# Learned estimates of DFT results for real and hypothetical materials (not calculations)

Compound & Symmetry & Theory & Surface energy [J/m2] \\
\hline
IrTl (110) surface & P213 & ML-r2SCAN meta-GGA & 0.65 \\